Machine-learning estimates, not calculations

R-3m Bi2Te3(0001) on R-3 ZnGeO3(0001); ML-predicted r2SCAN+rVV10; ideal work of separation (W_sep): 0.39 J/m2
Mg (10-10) on a ZrMo2 (110) substrate; ML-predicted r2SCAN+rVV10; ideal work of separation (W_sep): 2.6 J/m2
Fm-3m Ca(100) on Fd-3m LaRu2(100); ML-predicted r2SCAN+rVV10; ideal work of separation (W_sep): 2.07 J/m2
RbCaF3 (110) on a GaS (0001) substrate; ML-predicted r2SCAN+rVV10; ideal work of separation (W_sep): 0.26 J/m2
Fm-3m Ni(110) on Pm-3m SmRh(110); ML-predicted r2SCAN+rVV10; ideal work of separation (W_sep): 3.59 J/m2
Ni3Sn4 (100) on a Cu (110) substrate; ML-predicted r2SCAN+rVV10; ideal work of separation (W_sep): 2.74 J/m2
Cr (100) on a Nb (100) substrate; ML-predicted r2SCAN+rVV10; ideal work of separation (W_sep): 3.44 J/m2
monoclinic MoO2 (010) on a Ti3AlN (100) substrate; ML-predicted r2SCAN+rVV10; ideal work of separation (W_sep): 2.78 J/m2
cubic CdS (110) on a RuAl2 (001) substrate; ML-predicted r2SCAN+rVV10; ideal work of separation (W_sep): 1.32 J/m2
LuPd (100) on a CaWO4 (001) substrate; ML-predicted r2SCAN+rVV10 (remark: this method failed a lab check: work of separation); ideal work of separation (W_sep): 1.66 J/m2
Cu2ZnSnS4 (100) on a NdAlO3 (01-12) substrate; ML-predicted r2SCAN+rVV10; ideal work of separation (W_sep): 1.1 J/m2
Ir3Ge7 (100) on a ScPt3 (100) substrate; ML-predicted r2SCAN+rVV10; ideal work of separation (W_sep): 3.41 J/m2
Im-3 IrP3(100) on P2/c InTaO4(010); ML-predicted r2SCAN+rVV10; ideal work of separation (W_sep): 0.83 J/m2
LaMg3 (111) on a NiSi2 (111) substrate; ML-predicted r2SCAN+rVV10; ideal work of separation (W_sep): 2.46 J/m2
I41/amd Sn(101) on P21/c TaON(100); ML-predicted r2SCAN+rVV10 (remark: this method failed a lab check: work of separation); ideal work of separation (W_sep): 0.7 J/m2
MoP (10-11) on an YPd3 (110) substrate; ML-predicted r2SCAN+rVV10; ideal work of separation (W_sep): 3.51 J/m2